Surrogate-model predictions (not first-principles results)

Calculations on MoC4O4F6 (space group P-1) with ML-r²SCAN+rVV10 and HSE06 yield a low-frequency dielectric constant of 3.74.
With ML-DFT (r2SCAN), we obtain for Zr2Rh on AlGaSb2(001) an energy per unit interface area of 0.01 J/m².
Calculations on Pm-3m TiRu(100) on P21/c XeF4(10-2) with ML-r²SCAN+rVV10 (remark: this method failed a lab check) yield a work of separation of 6.15 J/m².
With ML-DFT (r2SCAN), we obtain for the amorphous SiO2/HfO2 interface modified by an oxide layer of 75 at.% Sc and 25 at.% Rb on a cation basis (remark: a learned potential made the glass; this method failed a lab check; the HfO2 is largely crystalline) a ΔVt of -0.677 V.
Calculations on GdIn26P26Cl(11-20) surface (space group R3m) with ML-r²SCAN+rVV10 yield a surface energy of 0.77 J/m².
Calculations on neutral V_N in Mg4SiN4 (space group P21/m) (nitrogen-rich environment) with ML-DFT (r2SCAN) yield an energy of formation of 4.09 eV.
With ML-r²SCAN+rVV10 with HSE06 band edges, we obtain for the PtF4 (010) [Fdd2]/Te2SO7 (010) [Pmn21] interface a ΔEv (PtF4 relative to Te2SO7) of -0.05 eV.
With ML-DFT (r2SCAN), we obtain for W in Ta at 650 K a segregation free energy at grain boundaries (ΔF_seg) of -0.13 eV.
Calculations on C6H20N2O8P2 (space group P-1) with ML-r²SCAN+rVV10 yield an estimated band-gap energy of 6.43 eV.
Calculations on Zr2PtSi3(12-32) surface (space group R-3m) with ML-DFT (r2SCAN) yield an E_vac − EF of 4.15 eV.
Calculations on Sn6Sb2IrPt3 (space group Cmcm) with ML-DFT-PBEsol yield a modulus of rigidity of 40.8 GPa.
With ML-r²SCAN+U, we obtain for BiScO3 (space group P21/c) (remark: without LO-TO splitting) a highest-frequency Γ mode without LO–TO splitting of 651 cm⁻¹.